Estimated by a model fitted to DFT

| formula | symmetry | system | method | remark | result |
|---|---|---|---|---|---|
| 4H-SiC | P6₃mc | Sc–Mg complex (Sc_C–Mg_C) | ML-estimated HSE06 | - | pair binding energy (> 0 is attractive) for n-type limit, E_F = E_c -0.43 eV |
| θ-Al₂O₃ | C2/m | W interstitial migration, 3+ charge state | ML-predicted r2SCAN | - | migration barrier 1.58 eV |
| monoclinic HfO2 | P21/c | P on O's site next to a vacancy of Hf | ML-predicted HSE06 | - | pair binding energy (> 0 is attractive) for P_O⁵⁺ + V_Hf⁰ -> (P_O-V_Hf)⁵⁺ 7.29 eV |
| diamond-cubic Ge | Fd3̄m | Sn interstitial migration, 1+ charge state | ML-predicted r2SCAN | - | migration barrier 1.02 eV |
| rhombohedral YOF | R3̄m | Ti interstitial migration, 4+ charge state | ML-predicted r2SCAN | - | migration barrier 2.02 eV |
| ZnTe | F-43m | Ta on Zn's site next to interstitial Te | ML-estimated HSE06 | shallow levels aren't counted | (0/1-) thermodynamic transition level above the valence band edge 1.84 eV |
| bixbyite Sc₂O₃ | - | Zr–B complex (Zr_Sc–B_Sc) | ML-predicted HSE06 | - | pair binding energy (> 0 is attractive) for B_Sc⁰ + Zr_Sc¹⁻ -> (B_Sc-Zr_Sc)¹⁻ 0.89 eV |
| rutile GeO₂ | P4₂/mnm | Mn interstitial migration, 3+ charge state | estimated r2SCAN | - | migration barrier 0.87 eV |
| wurtzite GaN | P6₃mc | vanadium interstitial defect complexed with N-site O | estimated HSE06 | shallow levels aren't counted | (3+/2+) thermodynamic transition level below the conduction band edge 1.77 eV |
| tetragonal SrTiO3 | I4/mcm | Be on Ti's site next to Li on Ti's site | ML-predicted HSE06 | shallow levels aren't counted | (3-/5-) thermodynamic transition level above the valence band edge 1.34 eV |
| zincite (ZnO) | - | P–Ag complex (P_O–Ag_Zn) | ML-predicted HSE06 | shallow levels aren't counted | (4+/2+) thermodynamic transition level above the valence band edge 0.7 eV |
| rutile TiO₂ | P4₂/mnm | Se interstitial migration, neutral charge state | surrogate r2SCAN | - | migration barrier 1.06 eV |